# Machine-learning estimates for materials that may not exist (not simulated directly)

Formula; Symmetry; System; Method; Remark; Result
ordered LiBa₀.₅Sr₀.₅As₀.₅P₀.₅; P3m1, no. 156; Hᵢ, under the most favorable growth conditions for the defect; ML-r2SCAN+rVV10 with HSE06 band edges; further charges may be stable; formation energy with the Fermi level at midgap 0.96 eV
indium vanadium oxide InVO₄; I4/m, no. 87; Vac_V, under the most favorable growth conditions for the defect; ML-r2SCAN with HSE06 band edges; further charges may be stable; formation energy with the Fermi level at midgap 6.67 eV
BVO₄; I4̄, no. 82; Cl_O, under the most favorable growth conditions for the defect; ML-r2SCAN with HSE06 band edges; further charges may be stable; formation energy with the Fermi level at midgap 1.18 eV
sodium cadmium oxide Na₁₄Cd₂O₉; P3̄, no. 147; Zn_Cd, under the most favorable growth conditions for the defect; ML-r2SCAN with HSE06 band edges; further charges may be stable; formation energy with the Fermi level at midgap -0.14 eV
Ga4AsP3; P-43m; V on Ga's site, in the growth that favours it most; ML-r2SCAN with HSE06 band edges; further charges may be stable; formation energy with the Fermi level at midgap 1.60 eV
Cd₅OS₄; I4̄m2, no. 119; N_O, under the most favorable growth conditions for the defect; ML-r2SCAN with HSE06 band edges; further charges may be stable; formation energy with the Fermi level at midgap 2.82 eV
Si₂B₂O₇; C2/m, no. 12; P_Si, under the most favorable growth conditions for the defect; ML-r2SCAN with HSE06 band edges; further charges may be stable; formation energy with the Fermi level at midgap 1.37 eV
magnesium vanadium oxide MgV₂O₆; C2/m, no. 12; Hᵢ, under the most favorable growth conditions for the defect; ML-r2SCAN with HSE06 band edges; further charges may be stable; formation energy with the Fermi level at midgap -0.18 eV
BiAsTe₃; P2₁/m, no. 11; N_As; an ML model of the study of a defect (r2SCAN+rVV10, against HSE06's band edges); further charges may be stable; defect formation energy for a midgap Fermi level, minimized over the allowed atomic chemical potentials 2.70 eV
Cu₆GeWSe₈; P6₃mc, no. 186; Wᵢ, under the most favorable growth conditions for the defect; ML-r2SCAN+rVV10 with HSE06 band edges; further charges may be stable; formation energy with the Fermi level at midgap 4.15 eV
Au₃Ge₂Si₃N₆; I4̄3m, no. 217; V_N, under the most favorable growth conditions for the defect; ML-r2SCAN with HSE06 band edges; further charges may be stable; formation energy with the Fermi level at midgap 2.36 eV
ordered In₀.₇₅Ga₁.₂₅O₃; Ia3̄d, no. 230; Hᵢ; an ML model of the study of a defect (r2SCAN, against HSE06's band edges); further charges may be stable; defect formation energy for a midgap Fermi level, minimized over the allowed atomic chemical potentials -0.35 eV
zinc gallium aluminum selenide Zn₃GaAlSe₆; R3, no. 146; N_Se, under the most favorable growth conditions for the defect; ML-r2SCAN with HSE06 band edges; further charges may be stable; formation energy with the Fermi level at midgap 2.19 eV
Pb₂GaSbO₆; R3, no. 146; Ni_Ga, under the most favorable growth conditions for the defect; ML-r2SCAN with HSE06 band edges; further charges may be stable; formation energy with the Fermi level at midgap 0.06 eV
aluminum telluride Al₂Te₅; I4/m, no. 87; V_Al, under the most favorable growth conditions for the defect; ML-r2SCAN+rVV10 with HSE06 band edges; further charges may be stable; formation energy with the Fermi level at midgap 1.03 eV
lead titanium oxide PbTiO₃; I4/m, no. 87; Ga_Ti; an ML model of the study of a defect (r2SCAN, against HSE06's band edges, with one trapped carrier's self-interaction removed); further charges may be stable; defect formation energy for a midgap Fermi level, minimized over the allowed atomic chemical potentials 0.24 eV
gallium sulfide Ga₂S₃; Cc, no. 9; Gaᵢ, under the most favorable growth conditions for the defect; ML-r2SCAN with HSE06 band edges; further charges may be stable; formation energy with the Fermi level at midgap 2.24 eV
TeO₂; P2₁2₁2₁, no. 19; Auᵢ, under the most favorable growth conditions for the defect; ML-r2SCAN with HSE06 band edges; further charges may be stable; formation energy with the Fermi level at midgap 2.06 eV
AcPO₄; I4₁/amd, no. 141; F_O, under the most favorable growth conditions for the defect; ML-r2SCAN with HSE06 band edges; further charges may be stable; formation energy with the Fermi level at midgap 1.14 eV
lutetium hafnium oxide Lu₂Hf₂O₇; C2/m, no. 12; Hᵢ; an ML model of the study of a defect (r2SCAN, against HSE06's band edges); further charges may be stable; defect formation energy for a midgap Fermi level, minimized over the allowed atomic chemical potentials 0.73 eV
AlCu2InS4; I-42m; Nd substituting for Cu, in the growth that favours it most; ML-r2SCAN with HSE06 band edges; further charges may be stable; formation energy with the Fermi level at midgap 2.59 eV
Ca₃(AsO₄)₂; P2₁/c, no. 14; Rh_As, under the most favorable growth conditions for the defect; ML-r2SCAN with HSE06 band edges; further charges may be stable; formation energy with the Fermi level at midgap 2.52 eV
Ti₂ON₂; Ibca, no. 73; V_Ti, under the most favorable growth conditions for the defect; ML-r2SCAN with HSE06 band edges; further charges may be stable; formation energy with the Fermi level at midgap 5.47 eV
InLiCdSiS₄; C2/m, no. 12; In_Cd, under the most favorable growth conditions for the defect; ML-r2SCAN with HSE06 band edges; further charges may be stable; formation energy with the Fermi level at midgap 0.42 eV